Estimates, from a fitted model

HfTaTiVZr: ML-estimated Debye temperature Θ_D = 190 K